Please note that all values here are machine-learned estimates of the indicated method's results, not actual calculations or measurements. Some random noise has been added.

The surrogate hybrid DFT (HSE06) result for the cluster binding energy (isolated neutral vacancy and dopants minus the neutral cluster) of the dopant-decorated vacancy B2AsV in α-Ge is 1.8 eV.
Our surrogate hybrid DFT (HSE06) estimate of the attachment energy (one extra neutral interstitial joining a neutral cluster, positive if bound) for the N_i defect added to the N2V cluster in silicon (Si) is 2.81 eV.
For a cluster of two N substituted next to a vacancy in diamond-cubic Ge (Fd-3m) with the N interstitial attached (remark: all defects neutral), the interstitial-to-cluster binding energy at the surrogate hybrid DFT (HSE06) level of theory is 2.21 eV.
Modelling a nearest-neighbor Ba_Si–W_i pair in diamond cubic Si with surrogate hybrid DFT (HSE06), one finds that the pair binding energy (neutral pair from neutral constituents, energy cost of separating the pair) is about 2.78 eV.
In the surrogate hybrid DFT (HSE06) description of Mn on Si's site next to O on Si's site in diamond cubic Si (Fd-3m), the binding energy for neutral defects (isolated defects minus complex) is 1.8 eV.
With surrogate hybrid DFT (HSE06), the total vacancy-dopant binding energy for the vacancy-centred S2Al2V cluster in diamond-cubic germanium (remark: all defects neutral) is 5.05 eV.
At the surrogate hybrid DFT (HSE06) level, the association energy (isolated defects minus complex) for neutral defects for Co on a lattice site adjacent to H on a lattice site in silicon (Si) is about 1.6 eV.
This section concerns a vacancy decorated with three Ge on adjacent substitutional sites in silicon-I after capturing interstitial N (remark: all defects neutral), whose interstitial-to-cluster binding energy in surrogate hybrid DFT (HSE06) is 3.3 eV.
The value we adopt for the surrogate hybrid DFT (HSE06) total association energy (energy released when the vacancy and all dopants come together, all species neutral) of the Bi3SnV cluster in diamond-cubic Ge is 5.3 eV.
Question: For a complex of antimony at the germanium position and interstitial fluorine (Sb_Ge–F_i) in zinc-blende SiGe (an ordered alloy), what is the binding energy (positive if they attract) (between neutral defects) in surrogate hybrid DFT (HSE06)? Answer: 1.5 eV.
Modelling the defect in germanium (Ge) made by adding the W_i defect to the Se2V complex with surrogate hybrid DFT (HSE06), one finds that the sequential binding energy (energy with which the preformed neutral cluster holds one further neutral interstitial) is about 1.9 eV.
The surrogate hybrid DFT (HSE06) number for the total neutral-cluster binding energy of a monovacancy with one Mg and three Be substituted in its first shell in Si is 5.86 eV.
We report the surrogate hybrid DFT (HSE06) binding energy (positive if they attract) (between neutral defects) for O on Si's site next to interstitial Nb in diamond cubic Si (Fd-3m) as about 2.0 eV.
Within the surrogate hybrid DFT (HSE06) approximation, the association energy for neutral defects (positive means attraction) for a Te substitutional paired with C at an interstitial site in diamond cubic silicon takes the value about 1.0 eV.
